amorphous Hf0.55Sr0.37Al0.08Ox by ML-r²SCAN+rVV10 (remark: a learned potential made the glass) -> Young's modulus 96 GPa
amorphous C79Co21 at 2.006 g/cm³ by ML-r²SCAN+rVV10 (remark: a learned potential made the glass) -> Young's modulus 189 GPa
amorphous Cu47Ga35W18 oxide by ML-r²SCAN+rVV10 (remark: a learned potential made the glass) -> Young's modulus 64 GPa
amorphous Hf-Zr-O (cation ratio Hf:Zr = 96:4) by ML-r²SCAN+rVV10 (remark: a learned potential made the glass) -> Young's modulus 152 GPa